Neural-network predictions (not calculations)

Compound, Symmetry, System, Functional, Remark, Result
monoclinic Ag2SiS3, "C2/c, monoclinic", -, ML-r²SCAN, -, heat of formation -0.43 eV/atom
monoclinic La6Ru3Ag, "P21/m, monoclinic", -, ML-r²SCAN, -, heat of formation -0.28 eV/atom
hexagonal WMo3BC3, "P-6m2, hexagonal", -, ML-r²SCAN, -, intraband plasma frequency 4.34 eV
Mg (0001)/La2O3 (0001) (A-type sesquioxide structure), -, -, ML-r2SCAN+rVV10, this method failed a lab check, interfacial work of separation 0.72 J m⁻²
Zr6RuRh, I4/mmm, (102) surface, ML-r²SCAN, -, work function Φ 3.63 eV
Hg3CdS4, I-42m, S on Cd's site, ML-HSE06, further charges may be stable, (1+/0) donor level above the valence band 0.61 eV
tetragonal ScNiSiN, "P4/nmm, tetragonal", "neutral N vacancy (V_N), N-rich limit", ML-r²SCAN, -, formation enthalpy 3.18 eV
monoclinic MnPO2Br, "P21/m, monoclinic", -, ML-r²SCAN, -, valence-band hole effective mass 2.33 m₀
monoclinic Zr4IrSi4, "C2/m, monoclinic", -, ML-r²SCAN, -, estimated bandgap 0.00 eV
orthorhombic ordered Ba1.5Ca1.5Ag2, "Amm2, orthorhombic", -, ML-r²SCAN, -, estimated bandgap 0.00 eV
Pt (001)/La2O3 (0001) (A-type sesquioxide structure), -, -, ML-r2SCAN+rVV10, this method failed a lab check, interfacial work of separation 1.46 J m⁻²
monoclinic CaBi2ZrS6, "C2, monoclinic", -, ML-HSE06, -, optical dielectric constant 7.97
Tb on top of α-Ga2O3 (11-20), -, -, ML-r2SCAN with HSE06 band edges, this method failed a lab check; 4f levels left out, Schottky barrier height for electrons 0.25 eV
tetragonal MnCuZn4, "P4/mmm, tetragonal", -, ML-r²SCAN, -, heat of formation -0.06 eV/atom
a-Ge0.7Sn0.3O2/GaN insulator-semiconductor interface, -, -, ML-r2SCAN with hybrid band edges, a learned potential made the glass; this method failed a lab check, conduction band offset (barrier for electrons) -0.15 eV
Hf2Si on top of ZnS (001), -, -, ML-r²SCAN, -, specific interface energy γi 0.21 J m⁻²
monoclinic SrLaTeO6, "P21, monoclinic", T/K = 300, ML-r²SCAN, -, phonon thermal conductivity of the isotopically pure crystal 1.93 W/mK
In (101)/BaF2 (110) (fluorite structure), -, -, ML-r2SCAN+rVV10 with HSE06 band edges, -, Schottky barrier height for electrons 3.12 eV
bcc Ga, "Im-3m, cubic", Pt in dilute solid solution, ML-r²SCAN, -, heat of solution with respect to the pure elemental solute -1.21 eV
tetragonal SrCdW2O8, "I4/mmm, tetragonal", -, ML-r2SCAN+rVV10, -, G 31.4 GPa
cubic LiRuGaSb(110) surface, "F-43m, cubic", -, ML-r2SCAN+rVV10, -, work function Φ 3.96 eV
tetragonal Sc25Ga2Cu3Br20(102) surface, "P4mm, tetragonal", -, ML-r²SCAN, -, work function Φ 3.26 eV
tetragonal MnIr2O5, "P42/nbc, tetragonal", -, ML-r²SCAN, -, heat of formation -1.12 eV/atom
NbAu2 (11-20) on a KLaO2 (10-14) substrate, -, -, ML-r2SCAN+rVV10, this method failed a lab check, interfacial work of separation 1.40 J m⁻²